Estimates from a network trained on simulations for known or invented materials (not simulated directly)

| Crystal | Symmetry | Theory | Result |
|---|---|---|---|
| Fe$_{11}$O$_{16}$ | No. 74 | ML-HSE06 | ε$_{inf}$ 5.79 |
| Sr$_2$DyBiO$_6$ | No. 225 | ML-HSE06 | ε$_{inf}$ 3.90 |
| Na$_3$NiH$_5$ | No. 63 | ML-r2SCAN | ε$_{inf}$ 4.91 |
| Sr$_3$Ca$_{21}$Sn$_8$Se$_8$ | No. 1 | ML-HSE06 | ε$_{inf}$ 10.1 |
| Ge$_5$Si$_3$O$_{16}$ | No. 152 | ML-HSE06 | ε$_{inf}$ 2.56 |
| Ca$_4$GeO$_5$ | No. 14 | ML-PBEsol+U, on the structure from r2SCAN+U | ε$_{inf}$ 4.25 |
| Tl2K4Co2O5 | P42/mnm | ML-r2SCAN+U and HSE06 | ε$_{inf}$ 3.96 |
| Li$_2$Be$_4$Al$_3$Zn$_2$AgS$_{12}$ | No. 121 | ML-HSE06 | ε$_{inf}$ 4.70 |
| SrHfSnS$_5$ | No. 11 | ML-r2SCAN | ion-clamped dielectric constant (r²SCAN) 7.06 |
| CaInAlF$_6$ | No. 149 | ML-HSE06 | ε$_{inf}$ 2.27 |
| Y$_2$Te$_3$ (diyttrium tritelluride) | No. 12 | ML-HSE06 | ε$_{inf}$ 7.79 |
| Ca2FeTaO6 | P21 | ML-r2SCAN | ε$_{inf}$ 5.02 |
| BaHfMg$_2$S$_5$ | No. 119 | ML-HSE06 | ε$_{inf}$ 5.50 |
| Ge$_2$H$_2$O$_4$Pd | No. 19 | ML-r2SCAN and r2SCAN+rVV10 | ε$_{inf}$ 3.57 |
| Li2MgO2 | P63/mmc | ML-HSE06 | ε$_{inf}$ 2.75 |
| ZnAlAsTe | No. 160 | ML-HSEsol | ε$_{inf}$ 7.97 |